Estimated by a model fitted to DFT

| compound | symmetry | case | functional | remark | result |
|---|---|---|---|---|---|
| α-quartz GeO2 | P3121 | Zn on Ge's site next to Zr on Ge's site | estimated HSE06 | shallow levels aren't counted | (−1/−2) double acceptor level above the valence band 2.73 eV |
| low quartz (silica) | - | Mg replacing Si next to a Be interstitial defect | ML-HSE06 | shallow levels aren't counted | (0/−1) acceptor level above the valence band 6.4 eV |
| β-Ga2O3 | C2/m | Ge on Ga's site next to interstitial Ni | ML-predicted HSE06 | shallow levels aren't counted | (+3/+2) triple donor level above the valence band 2.08 eV |
| wurtzite zinc oxide | P6_3mc | H interstitial defect next to a Li interstitial defect | ML-predicted HSE06 | shallow levels aren't counted | (+2/0) transition level above the valence band 2.52 eV |
| diamond cubic silicon | - | substitutional Mg dopant next to a F interstitial defect | surrogate HSE06 | shallow levels aren't counted | (0/−1) acceptor level above the valence band 0.53 eV |
| alpha-alumina | - | B replacing Al next to B replacing Al | estimated HSE06 | shallow levels aren't counted | (+1/0) donor level above the valence band 1.41 eV |
| o-hafnium oxide | Pca2_1 | Ta replacing Hf next to a vanadium interstitial defect | ML-HSE06 | shallow levels aren't counted | (−5/−6) transition level above the valence band 5.9 eV |
| Si2N2O | Cmc21 | As on O's site next to P on Si's site | ML-HSE06 | shallow levels aren't counted | (0/−2) transition level above the valence band 5.26 eV |
| hexagonal lanthanum oxide | P-3m1 | C replacing La next to a Co interstitial defect | ML-estimated HSE06 | shallow levels aren't counted | (+4/+3) transition level above the valence band 1.55 eV |
| hexagonal gallium nitride | - | C replacing Ga next to Mo replacing Ga | ML-HSE06 | shallow levels aren't counted | (+4/+3) transition level above the valence band 0.5 eV |
| zincblende gallium arsenide | F-43m | H interstitial defect next to a K interstitial defect | ML-estimated HSE06 | shallow levels aren't counted | (+2/0) transition level above the valence band 0.49 eV |
| monoclinic zirconia | P2_1/c | B replacing Zr next to Sb replacing Zr | surrogate HSE06 | shallow levels aren't counted | (+2/+1) double donor level above the valence band 0.59 eV |